Machine-learning estimates, not calculations

ML-estimated HSE gives a complex of a substitutional magnesium impurity at the hafnium site and a native oxygen interstitial in monoclinic HfO2 a binding energy (positive if they attract) (Mg_Hf(-2) + O_i(0) → Mg_Hf–O_i(-2)) of 0.6 eV.
ML-predicted HSE gives a complex of interstitial potassium and interstitial lithium in cubic BAs in F-43m a binding energy (positive if they attract) (Fermi level at the valence band's top) of -0.22 eV.
ML-predicted HSE gives a complex of a substitutional iron impurity at the indium site and interstitial chromium in bixbyite In2O3 in Ia-3 a binding energy (positive if they attract) (Fermi level at the host's own trapped hole's level) of 0.08 eV.
surrogate HSE predicts that C on O's site next to Te on O's site in θ-Al2O3 in C2/m has a binding energy (positive if they attract) (C_O(+2) + Te_O(0) → C_O–Te_O(+2)) of 2.2 eV.